Neural-network predictions for real and hypothetical materials.

With ML-r2SCAN, we obtain for IrTc on amorphous Al2O3 with 2 O/nm² between them (remark: a learned potential made the glass) a work per unit area to separate the interface without relaxation of 1.86 J m-2.
Calculations on Be3Co deposited on amorphous HfO2 with ML-r2SCAN (remark: a learned potential made the glass) yield a work per unit area to separate the interface without relaxation of 3.38 J m-2.
With ML-r2SCAN, we obtain for ZrPt deposited on amorphous HfO2 (remark: a learned potential made the glass) a work per unit area to separate the interface without relaxation of 3.28 J m-2.
With ML-r2SCAN, we obtain for largely disordered Lu on amorphous Al2O3 (remark: a learned potential made the glass) a work per unit area to separate the interface without relaxation of 4.92 J m-2.